These calculated values have been blurred a little, so none is exact

When Y on Hf's site next to Y on Hf's site in HfO2 (space group Pca21) is calculated with approximate DFT-HSE06, the (-2/0) charge transition level below the CBM is 5.77 eV.